# Approximate values from a learned model for known or invented materials (not first-principles results)

crystal, method, remark, electron barrier from the first layer into the second [eV]
β-(Al0.75In0.25)2O3/β-Al0.5In0.25Ga1.25O3 heterojunction on a (010) β-Al0.75Ga1.25O3 substrate, an ML model of a dielectric-dependent hybrid + SOC, this method failed a lab check, -0.6